At the ML-DFT (r2SCAN) level, YIn4BiAu10 in I4mm, tetragonal shows an estimated band-gap energy of 0.0 eV. According to ML-DFT (r2SCAN), amorphous Sr58Ti21Si21 oxide (remark: a learned potential made the glass) has an estimated band gap (tail states included) of 3.6 eV. At the ML-DFT (r2SCAN) level, largely disordered Au3Pd on a-Al2O3, with 4.5 interfacial O atoms per nm² (remark: a learned potential made the glass) shows an unrelaxed W_sep of 2.0 J m⁻². According to ML-r²SCAN+rVV10, Cs2BeSe2 in Cmmm has an incompressibility of 15 GPa.